# Properties predicted by machine learning for possibly hypothetical materials (not first-principles results)

ML-r²SCAN gives Mg2Ga2O5 (P2/m) a K_0 of 142 GPa.